Predictions of a model fitted to DFT for possibly hypothetical materials:

We ran ML-r2SCAN on Y3Rh5Ga2 (space group R-3m, no. 166) and found that its compression modulus is 145 GPa.
We ran ML-r2SCAN on a neutral Ni-site vacancy (VNi) in L12-ordered NiPd3 (Ni-rich) and found that its formation enthalpy is 0.88 eV.
When ScHfNi2Sn2 (space group P3m1) is calculated with ML-r2SCAN, the compression modulus is 121 GPa.
We ran ML-r2SCAN on a crystalline V3Al gate electrode on ZrO2, with 2 O/nm² at the interface (remark: a learned potential made the glass; this method failed a lab check) and found that its effective gate work function φ_m,eff is 3.74 eV.
When the AlN (10-10) [P63mc]/HfSe3 (001) [P21/m] interface is calculated with ML-r2SCAN+rVV10 with HSE06 band edges, the valence band offset of AlN with respect to HfSe3 is -0.87 eV.
When SiBO3 (space group P2, no. 3) is calculated with ML-r2SCAN, the m_h* is 2.32 m_e.
We ran ML-r2SCAN+rVV10 on Cs2PtGe2 (space group Cmcm) and found that its rigidity modulus is 10.4 GPa.
When TiVCu2Sn2O10 (space group C2/c, no. 15) is calculated with ML-HSE06, the predicted energy band gap is 2.37 eV.
When As migration by the interstitial mechanism in GeAs2 (space group P-421m) (charge: 3, path: the easiest) is calculated with ML-HSE06 on a learned potential's paths, the migration energy is 0.40 eV.
When a-SiTiYOx (Si:Ti:Y = 56:29:15) is calculated with ML-r2SCAN (remark: a learned potential made the glass), the predicted electronic band gap taking tail states into account is 3.31 eV.
We ran ML-r2SCAN+rVV10 on Cu2ZnSnSe4 (100) [I-4] on a Sb2S3 (100) [Pnma] substrate (remark: this method failed a lab check) and found that its W_sep is 0.28 J m-2.
We ran ML-r2SCAN on Ni3La2GaO6 (space group P6322, no. 182) and found that its predicted energy band gap is 0.00 eV.